## Y17NiZr6O36 in P1
ML-r2SCAN+U results
mean linear CTE at 300 K: 6.8 10⁻⁶/K

## Zn₃InAsS₃ in R3m, rhombohedral, (11-20)-oriented surface
ML-r²SCAN results
IP: 5.64 eV

## a-La-Si-Zr-O (cation ratio La:Si:Zr = 47:38:15)
ML-r2SCAN+rVV10 results
remark: a learned potential made the glass
formation energy per atom (E_form): -3.50 eV/atom

## CrPd8 in I4/mmm, (100) surface
ML-r²SCAN results
work function: 4.71 eV

## RbKCaP₂O₇ in Cmc2₁, orthorhombic
ML-r²SCAN results
effective mass of a hole (m*_h): 8.5 m0

## Cd in hcp Co at 700 K
ML-r²SCAN results
intergranular segregation free energy: -0.58 eV

## SrYb₂Ni₃Sn₁₂ intermetallic in Cmcm, orthorhombic
ML-r²SCAN results
B_0: 63 GPa

## UCoGa₅ intermetallic in P4/mmm, tetragonal, neutral U vacancy defect, U-rich
ML-r²SCAN results
E_form: 2.60 eV

## manganese in P6₃/mmc, hexagonal, isolated La impurity
ML-r²SCAN results
solution energy referenced to the solute's elemental chemical potential: 1.92 eV

## Sr3Zn2In in P4/mmm
ML-r²SCAN results
heat of formation: -0.30 eV/atom

## monolayer MoTe2 on Pt(111)
ML-r2SCAN+rVV10 results
unrelaxed work of separation W_sep: 1.41 J m⁻²

## Na₂BiSbSe₄ in Imma, orthorhombic
ML-r2SCAN+rVV10 results
predicted electronic band gap: 1.16 eV